monoclinic Sr2GeO4 [P21/c, #14], interstitial H atom (H_{i}), at the allowed chemical potentials that minimize its formation energy
functional: ML-r2SCAN with HSE06 band edges
remark: further charges may be stable
formation energy with Fermi level in mid gap: 0.59 eV

W2C (010) contact to BaZrO3 (100), lattice match 2
functional: ML-r2SCAN+rVV10 with HSE06 band edges
remark: this method failed a lab check
electron barrier: 1.13 eV

Rb7Cu9RuO32 [I41/amd]
functional: ML-HSE06 hybrid DFT
estimated band gap: 1.91 eV

Mo3Ge (111) contact to ZnSb (001)
functional: ML-r2SCAN+rVV10 with HSE06 band edges
remark: this method failed a lab check
electron barrier: 0.53 eV

ZrTa2Nb4B8N4 [P-62m]
functional: ML-r2SCAN meta-GGA
estimated band gap: 0.00 eV

amorphous SiTaScOx (Si:Ta:Sc = 53:27:20)
functional: an ML model of a learned potential
density: 3.90 g/cm³

a-Si0.9Y0.1O1.95 gate dielectric on AlGaAs2
functional: ML-r2SCAN with hybrid band edges
remark: a learned potential made the glass; this method failed a lab check
electron barrier: 2.70 eV

tetragonal C12H12Ag2CoN8 [P-421c, #114]
functional: ML-r2SCAN+rVV10
mean electron effective mass: 17.9 electron masses